Estimates, from a fitted model

ML-estimated zero-frequency dielectric constant
NiRh2O4: 10
NiCl: 6.6
monoclinic Ag2NiF8 (P21/c, monoclinic): 6.9
ZrNa8P4: 11
MoAgLiO4: 8
In2Sr3Cl2O5: 16
Sr3EuNb3O12: 33
Ca0.4Mg0.6F2: 6.4
NdSr4B3O10: 11
Sr2.92Ba0.08CdIrO6: 14
C3N: 4.2
Ti3Fe12Zn4O28: 20
Rb2SnH6O6: 7.8
Al0.8Ga0.2N: 9
Nd2MnNiO6: 18
KYCr2O8: 9